Surrogate-model predictions

monoclinic ordered Hf0.5Zr0.5O2 [Pc, monoclinic], Mg(Zr)–W(Hf) center, alloy with ordered site occupancy by surrogate hybrid DFT (HSE06) → binding energy (Mg(Zr)[0] + W(Hf)[2+] → (Mg(Zr)-W(Hf))[2+], energy cost of separating the pair) 0.41 eV
bixbyite Y2O3, F(O)–Sc(Y) center by estimated hybrid DFT (HSE06) → binding energy (neutral defects, energy cost of separating the pair) 0.22 eV
monoclinic HfO2 [P21/c], C on Hf's site next to In on Hf's site by estimated hybrid DFT (HSE06) → binding energy (C(Hf)[1+] + In(Hf)[0] → (C(Hf)-In(Hf))[1+], energy cost of separating the pair) 0.96 eV
orthorhombic Si2N2O [Cmc21, orthorhombic], Ga(Si)–O(N) center by ML-hybrid DFT (HSE06) → binding energy (neutral defects, energy cost of separating the pair) 5.45 eV